Surrogate-model predictions

Within surrogate r²SCAN+rVV10, a Zr(0001)/molybdenum disilicide-structured MoSi2(101) stack (remark: this method has passed no lab check, and failed one on pairs that react) is found to have a work of separation of 4.16 J/m². R-3c Ni3C(11-23) on Immm Li2PdO2(001) was studied in surrogate r²SCAN+rVV10 (remark: this method failed a lab check: work of separation), where its work of separation equals 1.14 J/m². P6/mmm ThNi2(10-10) deposited on Fm-3m Ag(110) was studied in surrogate r²SCAN+rVV10, where its work of separation equals 3.22 J/m². Pm-3m Pd3Sn(111) on Pm-3m TiIr3(111) was studied in surrogate r²SCAN+rVV10, where its work of separation equals 4.22 J/m². Fd-3m LaRu2(111) deposited on Fm-3m LaSb(100) was studied in surrogate r²SCAN+rVV10, where its work of separation equals 1.5 J/m². Within surrogate r²SCAN+rVV10, Pnma TlAgTe(100) deposited on Fm-3m Rb2O(111) is found to have a work of separation of 0.76 J/m². Within surrogate r²SCAN+rVV10, Fm-3m LaMg3(111) on Pnma Ca2Sn(100) (remark: this method failed a lab check: work of separation) is found to have a work of separation of 1.57 J/m². Within surrogate r²SCAN+rVV10, Pm-3m ScF3(110) on Fm-3m Cs2PtCl6(110) is found to have a work of separation of 0.26 J/m². Within surrogate r²SCAN+rVV10, P63/mmc NiAs(10-10) on Pm-3m YPt3(110) is found to have a work of separation of 2.88 J/m². Within surrogate r²SCAN+rVV10, a Pt3Sn(111)/orthorhombic perovskite-structured LaScO3(010) stack (remark: this method failed a lab check: a work of adhesion's change between two substrates) is found to have a work of separation of 1.49 J/m². Within surrogate r²SCAN+rVV10, I4/mmm Ba4As2O(101) deposited on Fd-3m C(111) is found to have a work of separation of 1.6 J/m². an Al(111)/orthorhombic perovskite-structured CaTiO3(100) stack was studied in surrogate r²SCAN+rVV10 (remark: this method failed a lab check: a work of adhesion's change between two substrates), where its work of separation equals 1.05 J/m².